Surrogate-model predictions

According to ML-estimated r2SCAN+rVV10, the Pt (111)/IrO2 (101) interface (remark: this method has passed no lab check, and failed one on pairs that react) has a work of separation of 2.15 J/m².
According to ML-estimated r2SCAN+rVV10, Pnma PdSi(101) on R-3m KErS2(0001) (remark: this method failed a lab check: work of separation) has a work of separation of 0.37 J/m².
According to ML-estimated r2SCAN+rVV10, Zr5Te6 (11-20) [P-3m1] grown on ZnSnAs2 (110) [I-42d] (remark: this method failed a lab check: work of separation) has a work of separation of 1.2 J/m².
According to ML-estimated r2SCAN+rVV10, Ni (100) [Fm-3m] grown on SrMnO3 (100) [Pm-3m] (remark: this method failed a lab check: work of separation) has a work of separation of 2.99 J/m².